Machine-learning estimates, not calculations

{"compound": "I4/mmm In(101) on R-3c Zr3O(11-23)", "method": "ML-predicted r2SCAN+rVV10", "work of separation W_sep [J/m^2]": 2.65}
{"compound": "Fm-3m Cu(110) on P21/m ZrSe3(001)", "method": "ML-predicted r2SCAN+rVV10", "remark": "this method failed a lab check: work of separation", "work of separation W_sep [J/m^2]": 1.33}
{"compound": "Ir(001)/ε-TaN-structured TaN(101̄1)", "method": "ML-predicted r2SCAN+rVV10", "remark": "this method has passed no lab check, and failed one on pairs that react", "work of separation W_sep [J/m^2]": 4.35}
{"compound": "P63/mmc Zr(0001) on P63/mmc WS2(0001)", "method": "ML-predicted r2SCAN+rVV10", "remark": "this method failed a lab check: work of separation", "work of separation W_sep [J/m^2]": 2.36}